compound; space group; theory; D(E_F) [per eV per atom]
tetragonal LaAl2Zn4; P4_2/mnm, No. 136; ML-r²SCAN; 0.30